In0.75Al0.25As/In0.25Al0.75As0.8125P0.1875 on GaAs(001) was studied in ML-HSE06 with spin–orbit coupling (remark: this method failed a lab check), where its ΔEv (In0.75Al0.25As relative to In0.25Al0.75As0.8125P0.1875) equals 0.53 eV. Al0.125Ga0.875As0.625P0.375/In0.3125Al0.6875As on GaP(001) was studied in ML-HSE06 with spin–orbit coupling (remark: this method failed a lab check), where its ΔEv (Al0.125Ga0.875As0.625P0.375 relative to In0.3125Al0.6875As) equals -0.05 eV. Within ML-HSE06 with spin–orbit coupling, the In0.125Ga0.875P0.3125Sb0.6875/Al0.8125Ga0.1875P0.25Sb0.75 heterojunction (substrate: InP(001)) (remark: this method failed a lab check) is found to have a ΔEv (In0.125Ga0.875P0.3125Sb0.6875 relative to Al0.8125Ga0.1875P0.25Sb0.75) of 0.31 eV. the InGaAs (43.75% In)/In0.4375Al0.5625As0.25P0.75 heterojunction (substrate: GaAs(001)) was studied in ML-HSE06 with spin–orbit coupling (remark: this method failed a lab check), where its ΔEv (In0.4375Ga0.5625As relative to In0.4375Al0.5625As0.25P0.75) equals 0.78 eV. Within ML-HSE06 with spin–orbit coupling, InAs/GaAs0.5625Sb0.4375 on InAs0.625P0.375(001) (remark: this method failed a lab check) is found to have a ΔEv (InAs relative to GaAs0.5625Sb0.4375) of -0.36 eV. Within ML-HSE06 with spin–orbit coupling, In0.3125Ga0.6875As0.875P0.125/GaAs0.625P0.375 on InP(001) (remark: this method failed a lab check) is found to have a ΔEv (In0.3125Ga0.6875As0.875P0.125 relative to GaAs0.625P0.375) of -0.06 eV. Within ML-HSE06 with spin–orbit coupling, the GaAsSb (81.25% Sb)/AlGaAs (93.75% Al) heterojunction (substrate: InP(110)) (remark: this method failed a lab check) is found to have a ΔEv (GaAs0.1875Sb0.8125 relative to Al0.9375Ga0.0625As) of 1.16 eV. the In0.1875Al0.75Ga0.0625As/SiGe (50% Ge) heterojunction (substrate: GaAs(110)) was studied in ML-HSE06 with spin–orbit coupling (remark: this method failed a lab check), where its ΔEv (In0.1875Al0.75Ga0.0625As relative to Si0.5Ge0.5) equals -0.58 eV.